Estimated by a model fitted to DFT

hexagonal Ru(0001) grown on cubic InSb(110) by surrogate r²SCAN+rVV10 (remark: this method failed a lab check: work of separation) → work of separation 2.11 J/m²
Pnma PtGe(001) on I-42d AgAlTe2(101) by surrogate r²SCAN+rVV10 (remark: this method failed a lab check: work of separation) → work of separation 1.02 J/m²
bcc W(110) grown on tetragonal NbP(101) by surrogate r²SCAN+rVV10 → work of separation 4.48 J/m²
tetragonal NdOBr(001) grown on tetragonal SrTiN2(001) by surrogate r²SCAN+rVV10 → work of separation 0.42 J/m²